Approximate values: calculated results with some random noise added.

The approximate HSE06 functional places the segregation energy (from the interior of Si) for an interstitial fluorine impurity at the film-substrate interface of Si0.5Ge0.5 on Si(001) (1.69×10¹⁴ per cm²) (remark: the alloy is an ordered stand-in) at about 0.0 eV.
Within approximate HSE06, the migration barrier (within the (0 0 1) plane) for vanadium hopping between interstitial positions in hexagonal MoS2 (#194, bulk 2H, q=+2, unpaired electrons: 3) (remark: r2SCAN's barrier changed by -0.14 eV from the smaller supercell to the larger, so it may not be converged in the cell's size) comes to 1.23 eV.
Our approximate r2SCAN+rVV10 estimate of the work of separation for R3m InSe(0001) on C2/c Y2SiO5(10-1) is 0.2 J/m².
Within approximate HSE06, the binding energy (positive if they attract) (between neutral defects) for V_Zn–V_Zn in zincblende ZnS (#216) (remark: v_Zn–v_Zn(0) can rearrange into a lower defect; v_Zn–v_Zn can rearrange into a lower defect) comes to 0.7 eV.
With approximate r²SCAN, the segregation energy (from the interior of Al0.25Ga0.75As) for interstitial F at the Al0.25Ga0.75As/GaAs(001) interface (0.78×10¹⁴ per cm²) is -0.03 eV.
If you need the segregation energy (from the interior of Si) for Sn_Ge or Sn_Si at the Si0.75Ge0.25/Si(110) interface (1.19×10¹⁴ per cm²) (remark: the alloy is an ordered stand-in), approximate HSE06 gives about 0.0 eV.
In the case of sodium hopping between interstitial positions in hexagonal Si3N4 (#176, β-phase, q=+1), the migration barrier (along [0 0 1]) from approximate r²SCAN is 0.13 eV.
Approximate r2SCAN+rVV10 with HSE06 band edges electron barrier for Ir (111) on orthorhombic perovskite-structured CaTiO3 (100): about 0.5 eV.
Approximate HSE06 | Sc_Hf–Sc_Hf in orthorhombic HfO2 (#29) | metastable transition level above valence band (0/-1) | 1.8 eV
